# Neural-network predictions for materials that may not exist

compound	theory	remark	density [g/cm³]
ZnO-GeO2-PbO glass (26 mol% GeO2 and 8 mol% PbO, balance ZnO)	ML-r2SCAN+rVV10	a learned potential made the glass	5.53